Crystal & Space group & Functional & Interband contribution to ε$_{2}$ at 2 eV \\
\hline
DyAlSn & I4/mmm, no. 139 & ML-r2SCAN & 20.1 \\
Sb$_{2}$Cu$_{3}$ & I4/mmm, no. 139 & ML-r2SCAN & 10.8 \\
Zr$_{4}$VCuSi$_{4}$ & P-62c, no. 190 & ML-r2SCAN & 21.1 \\
Ca2InAl5 & R-3m & ML-r2SCAN & 25.7 \\